1. amorphous Si70Cr30 oxynitride with 40% N: ML-HSE (remark: a learned potential made the glass) predicted gap with tail states 3.2 eV
2. amorphous Si35Ga5Se46Te14: ML-HSE (remark: a learned potential made the glass) predicted gap without tail states 2.4 eV
3. a-S55As19Ga16Se10: ML-r²SCAN+D3 (remark: a learned potential made the glass) predicted gap without tail states 1.7 eV
4. a-Ge20Sb80: ML-r²SCAN+D3 (remark: a learned potential made the glass) predicted gap without tail states 1.0 eV
5. a-La2O3-Ta2O5-SiO2 (molar ratio 53.4:19:27.6): ML-HSE (remark: a learned potential made the glass) predicted gap with tail states 5.2 eV
6. a-Se45Si34S17Ga4: ML-HSE (remark: a learned potential made the glass) predicted gap without tail states 2.9 eV
7. a-Si0.47Al0.41Y0.12O1.16N0.39: ML-HSE (remark: a learned potential made the glass) predicted gap with tail states 4.5 eV
8. a-Te45S21Si18Sb10Ge6: ML-r²SCAN+D3 (remark: a learned potential made the glass) predicted gap without tail states 1.4 eV
9. amorphous Si74Ti26 oxynitride with 35% N: ML-r²SCAN (remark: a learned potential made the glass) predicted gap with tail states 1.9 eV
10. a-Te0.85Ti0.15O1.24N0.51: ML-r²SCAN (remark: a learned potential made the glass) predicted gap with tail states 1.8 eV
11. a-Se42As26Sb21Al7Te4: ML-r²SCAN+D3 (remark: a learned potential made the glass) predicted gap without tail states 1.5 eV
12. amorphous Si82Co18 oxynitride with 19% N: ML-HSE (remark: a learned potential made the glass) predicted gap with tail states 4.0 eV